# Surrogate-model predictions (not calculations)

Q: What does ML-DFT-r2SCAN give for Ca3Pd2Pt3 (P-62m, #189)?
A: The small-sphere absorption in water over the 700–1350 nm range is 6.4 μm²/μm³.

Task: estimate the ML-DFT-r2SCAN result for La6Sc15Bi3Pd6Ru14 (I4/mcm, #140).
Answer: small-sphere absorption in water over the 700–1350 nm range 4.9 μm²/μm³

Task: estimate the ML-DFT-r2SCAN result for YAl14Sb (I422, #97).
Answer: small-sphere absorption in water over the 700–1350 nm range 1.3 μm²/μm³

Q: What does ML-DFT-r2SCAN give for SrCa5 (F-43m, #216)?
A: The small-sphere absorption in water over the 700–1350 nm range is 5.4 μm²/μm³.